Estimates, from a fitted model

Columns: ML-estimated Debye temperature [K]; ML-estimated highest phonon frequency [THz]; ML-estimated average atomic volume [Å³ per atom]; ML-estimated thermal conductivity k [W m⁻¹ K⁻¹]; ML-estimated bulk modulus [GPa]
La6MnFe2 | 150, 5.60, 28.3, 0.95, 36.1
Ga2Rb2P3 | 260, 11.8, 26.9, 2.27, 33.7
Ca3Sn7Yb | 210, 5.73, 27.1, 13.4, 45.4
Ti2AlRbO6 | 530, 27.3, 12.95, 2.67, 115
MnGe2(CN)6 | 280, 61.0, 17.87, 4.16, 28.6
LuP2Pd | 300, 11.4, 16.99, 12.8, 122
Rh5Cd2SbB2 | 300, 17.0, 13.96, 26.4, 175
Pt3CeC | 220, 15.0, 16.10, 6.0, 158